Surrogate-model predictions

{"compound": "TaO₂(100) on a Mg₂Sn(110) substrate", "method": "ML-predicted r²SCAN+rVV10", "remark": "this method failed a lab check: work of separation", "W_sep [J m-2]": 1.2}
{"compound": "SrBi₂Ta₂O₉(100) on a CaZrO₃(010) substrate", "method": "ML-predicted r²SCAN+rVV10", "W_sep [J m-2]": 1.9}
{"compound": "Al(111) on a NaRhO₂(0001) substrate", "method": "ML-predicted r²SCAN+rVV10", "remark": "this method failed a lab check: work of separation", "W_sep [J m-2]": 0.7}
{"compound": "HoRh(110) on a ZnO₂H₂(001) substrate", "method": "ML-predicted r²SCAN+rVV10", "remark": "this method failed a lab check: work of separation", "W_sep [J m-2]": 2}
{"compound": "YVO₄(100) on a PrCuS₂(001) substrate", "method": "ML-predicted r²SCAN+rVV10", "W_sep [J m-2]": 0.8}
{"compound": "ZnTe(110) on a ZnAl₂O₄(100) substrate", "method": "ML-predicted r²SCAN+rVV10", "W_sep [J m-2]": 1}
{"compound": "LaPb₃(100) on a LiC(011) substrate", "method": "ML-predicted r²SCAN+rVV10", "remark": "this method failed a lab check: work of separation", "W_sep [J m-2]": 0.8}
{"compound": "SrIn₂P₂(0001) on a Sc₂O₂S(0001) substrate", "method": "ML-predicted r²SCAN+rVV10", "W_sep [J m-2]": 0.6}
{"compound": "HfB₂(101̄1) on a NiSi₂(110) substrate", "method": "ML-predicted r²SCAN+rVV10", "W_sep [J m-2]": 2.8}
{"compound": "NbSb₂(101̄) on a ZrNi₃(0001) substrate", "method": "ML-predicted r²SCAN+rVV10", "W_sep [J m-2]": 2.4}
{"compound": "rhombohedral GeTe(112̄0) on a CuAlTe₂(103) substrate", "method": "ML-predicted r²SCAN+rVV10", "W_sep [J m-2]": 0.5}
{"compound": "Cmcm CaTi2O4(010) on R-3m KLaTe2(10-14)", "method": "ML-predicted r²SCAN+rVV10", "remark": "this method failed a lab check: work of separation", "W_sep [J m-2]": 1.2}
{"compound": "Re(0001) on a La₂SiO₅(101̄) substrate", "method": "ML-predicted r²SCAN+rVV10", "remark": "this method failed a lab check: work of separation", "W_sep [J m-2]": 1.3}
{"compound": "CoSi(110) on a ScAlO₃(100) substrate", "method": "ML-predicted r²SCAN+rVV10", "remark": "this method failed a lab check: work of separation", "W_sep [J m-2]": 1.3}
{"compound": "PtSn(101̄0) on a HfC(100) substrate", "method": "ML-predicted r²SCAN+rVV10", "W_sep [J m-2]": 1.3}
{"compound": "KBr(100) on a BaTe(100) substrate", "method": "ML-predicted r²SCAN+rVV10", "W_sep [J m-2]": 0.2}
{"compound": "P4/mmm NbRu(111) on Pbam Ru5Si3(110)", "method": "ML-predicted r²SCAN+rVV10", "W_sep [J m-2]": 5.2}
{"compound": "β-W(110) on a Mo₅Ge₃(100) substrate", "method": "ML-predicted r²SCAN+rVV10", "W_sep [J m-2]": 3.9}
{"compound": "Ti(101̄0) on a NdTe(100) substrate", "method": "ML-predicted r²SCAN+rVV10", "W_sep [J m-2]": 2.2}
{"compound": "LaPb₃(100) on a Nb₄N₅(001) substrate", "method": "ML-predicted r²SCAN+rVV10", "W_sep [J m-2]": 2}
{"compound": "WC(101̄1) on a Cu₁₅Si₄(110) substrate", "method": "ML-predicted r²SCAN+rVV10", "W_sep [J m-2]": 3.9}
{"compound": "R-3m Ti5Al2C3(0001) on P-6m2 MoP(10-11)", "method": "ML-predicted r²SCAN+rVV10", "W_sep [J m-2]": 4.5}
{"compound": "Ta₃AlC₂(0001) on an IrO₂(101) substrate", "method": "ML-predicted r²SCAN+rVV10", "W_sep [J m-2]": 5.7}
{"compound": "Pd₂B(010) on a rhombohedral Al₂O₃(011̄2) substrate", "method": "ML-predicted r²SCAN+rVV10", "remark": "this method failed a lab check: work of separation", "W_sep [J m-2]": 1.2}